Formula; Functional; Remark; Modulus of elasticity [GPa]
a-Fe₀.₄₉Zr₀.₃₄B₀.₁₇; ML-DFT-r2SCAN; "a learned potential made the glass; the modulus is about 15% above a fully relaxed glass's"; 115
a-Co₀.₅₁B₀.₂₈Fe₀.₁₃Y₀.₀₈; ML-DFT-r2SCAN; "a learned potential made the glass; the modulus is about 15% above a fully relaxed glass's"; 164
a-Mo₀.₅₅Al₀.₃B₀.₁₅; ML-DFT-r2SCAN; "a learned potential made the glass; the modulus is about 15% above a fully relaxed glass's"; 188
melt-quenched amorphous Ge₀.₄₁Te₀.₃₄Se₀.₁₅As₀.₁; ML-r2SCAN+rVV10; a learned potential made the glass; 27
melt-quenched amorphous GaAlOx (Ga:Al = 59:41); ML-r2SCAN+rVV10; a learned potential made the glass; 132
amorphous Ge29Sb15Ga6Se50; ML-r2SCAN+rVV10; a learned potential made the glass; 28
a-Zr₀.₈B₀.₁₂P₀.₀₈; ML-DFT-r2SCAN; "a learned potential made the glass; the modulus is about 15% above a fully relaxed glass's"; 90
melt-quenched amorphous Hf₀.₆₆Nb₀.₃Y₀.₀₄O₂.₁₃; ML-r2SCAN+rVV10; a learned potential made the glass; 125
melt-quenched amorphous W₀.₄₆Al₀.₃₄Ca₀.₂O₂.₀₉; ML-r2SCAN+rVV10; a learned potential made the glass; 53
a-Fe₀.₆₆Co₀.₂B₀.₀₉P₀.₀₅; ML-DFT-r2SCAN; "a learned potential made the glass; the modulus is about 15% above a fully relaxed glass's"; 156
melt-quenched amorphous HfSnOx (Hf:Sn = 78:22); ML-r2SCAN+rVV10; a learned potential made the glass; 144
melt-quenched amorphous indium tin oxide (In₀.₇₈Sn₀.₂₂O₁.₆₁); ML-r2SCAN+rVV10; a learned potential made the glass; 112